Values estimated by a neural network for materials that may not exist (not simulated directly)

- a-Si0.87Sr0.13O0.97N0.6: ML-DFT-HSE06 (remark: a learned potential made the glass) predicted band gap (tail states included) 4.32 eV
- SnHg2PbN4 in Pc: ML-DFT-r2SCAN predicted band gap 0.00 eV
- Y5Ge3 on an InGaAs2(001) substrate: ML-r2SCAN with HSE06 band edges (remark: this method failed a lab check) barrier height ΦBn -0.33 eV
- Cs2LiSbSe4 in Fddd: ML-r2SCAN+rVV10 valence-band hole effective mass 2.08 m₀
- Li5NbO5 in C2/m: ML-r2SCANh static relative permittivity 24.0
- Bi3S5 in R-3m: ML-r2SCAN+rVV10 shear modulus μ 14.4 GPa
- CdS/Hg0.25Zn0.75S0.0625Se0.0625Te0.875 on ZnTe(001): ML-HSE06 + spin-orbit coupling (remark: this method failed a lab check) conduction band offset (Hg0.25Zn0.75S0.0625Se0.0625Te0.875 relative to CdS) 0.55 eV
- cubic BP(110) on tetragonal K2PdCl4(100): ML-r2SCAN+rVV10 with HSE06 band edges valence band offset (BP relative to K2PdCl4) -0.09 eV
- H9C8BrN2Cl2O in P-1: ML-r2SCAN+rVV10 predicted band gap 3.04 eV
- Ga(010)/W2C(111) (ζ-Fe2N structure) stack: ML-r2SCAN+rVV10 (remark: this method failed a lab check) W_sep 2.85 J/m^2
- RhPt2Al4 in R-3m, (0001) surface: ML-DFT-r2SCAN electron work function 4.37 eV
- Mg8TaNb3O18 in P41: ML-DFT-HSE06 ΔEf -2.84 eV/atom
- La2CuSe4 in P21/m: ML-r2SCAN+rVV10 Drude plasma frequency 3.36 eV
- Na2PaBr6 in P42/mnm: ML-r2SCAN+rVV10 (remark: without LO-TO splitting) top zone-centre optical mode 222 1/cm
- Al3Sc(111)/WSi-terminated W5Si3(110) (W5Si3 structure) stack: ML-r2SCAN+rVV10 (remark: this method failed a lab check) W_sep 3.54 J/m^2
- (101) NaNi5Ti12O30 surface in Amm2: ML-DFT-r2SCAN surface energy 1.05 J/m^2